ML-r2SCAN + SOC gives HgCdAsCl (space group Pmma) a magnitude of the valence-band spin splitting of 0.00 meV. ML-r2SCAN + SOC predicts that SrLu$_2$S$_4$ (space group No. 62) has a magnitude of the valence-band spin splitting of 0.00 meV. ML-r2SCAN + SOC gives KCsBeBr$_4$ (space group No. 11) a magnitude of the valence-band spin splitting of 0.00 meV. ML-r2SCAN + SOC predicts that CsHgSnS3 (space group C2/m) has a magnitude of the valence-band spin splitting of 0.00 meV. ML-r2SCAN + SOC predicts that SrAg$_2$Br$_4$ (space group No. 65) has a magnitude of the valence-band spin splitting of 0.00 meV. ML-r2SCAN + SOC predicts that Rb4Al2Te5 (space group Pna21) has a magnitude of the valence-band spin splitting of 1.59 meV. ML-r2SCAN + SOC gives orthorhombic TaLi2RbSe4 (space group Ama2) a magnitude of the valence-band spin splitting of 0.03 meV. ML-r2SCAN + SOC predicts that C$_{12}$H$_8$FN$_2$O$_2$V (space group No. 2) has a magnitude of the valence-band spin splitting of 0.00 meV. ML-r2SCAN + SOC gives CdTe$_2$O$_5$ (space group No. 15) a magnitude of the valence-band spin splitting of 0.00 meV. ML-r2SCAN + SOC gives K$_2$Ga$_2$Se$_3$ (space group No. 12) a magnitude of the valence-band spin splitting of 0.00 meV. ML-r2SCAN + SOC gives Bi$_3$InSe$_6$ (space group No. 174) a magnitude of the valence-band spin splitting of 38.52 meV. ML-r2SCAN + SOC predicts that C$_{13}$H$_{19}$V$_3$O$_2$ (space group No. 4) has a magnitude of the valence-band spin splitting of 0.12 meV. ML-r2SCAN + SOC gives NaSr$_3$TaS$_6$ (space group No. 167) a magnitude of the valence-band spin splitting of 0.00 meV. ML-r2SCAN + SOC gives RbAlP$_2$O$_7$ (space group No. 2) a magnitude of the valence-band spin splitting of 0.00 meV. ML-r2SCAN + SOC gives LiSeH (space group No. 160) a magnitude of the valence-band spin splitting of 0.05 meV. ML-r2SCAN + SOC gives CdAl$_2$SiN$_4$ (space group No. 8) a magnitude of the valence-band spin splitting of 1.99 meV. ML-r2SCAN + SOC gives Ca$_7$SiN$_6$ (space group No. 60) a magnitude of the valence-band spin splitting of 0.00 meV. ML-r2SCAN + SOC gives K$_4$Tl$_3$InF$_{16}$ (space group No. 14) a magnitude of the valence-band spin splitting of 0.00 meV. ML-r2SCAN + SOC predicts that SrBeGa$_2$O$_5$ (space group No. 14) has a magnitude of the valence-band spin splitting of 0.00 meV. ML-r2SCAN + SOC predicts that cubic CoSrKH6 (space group F-43m) has a magnitude of the valence-band spin splitting of 1.75 meV. ML-r2SCAN + SOC gives Rb$_2$Li$_2$TeSe (space group No. 15) a magnitude of the valence-band spin splitting of 0.00 meV. ML-r2SCAN + SOC gives Zn$_3$AlGaO$_6$ (space group No. 160) a magnitude of the valence-band spin splitting of 0.03 meV. ML-r2SCAN + SOC predicts that LiSn$_2$SbCl$_8$ (space group No. 10) has a magnitude of the valence-band spin splitting of 0.00 meV. ML-r2SCAN + SOC gives Sn$_2$O$_3$ (space group No. 62) a magnitude of the valence-band spin splitting of 0.00 meV.